# Neural-network predictions for real and hypothetical materials (not simulated directly)

Within ML-r2SCAN, the dilute limit of Mn doping in Ir [Fm-3m] is found to have a dissolution energy from the elemental solute of -0.92 eV.
AsMgS2Se [C2/m] was studied in ML-r2SCAN+rVV10, where its CBM effective mass equals 0.49 m_e.